Surrogate-model predictions for known or invented materials (not calculations):

We ran ML-r2SCAN on Ti at infinite dilution in Ru (P6_3/mmc, no. 194) and found that its E_sol relative to the pure solute element is -1.1 eV.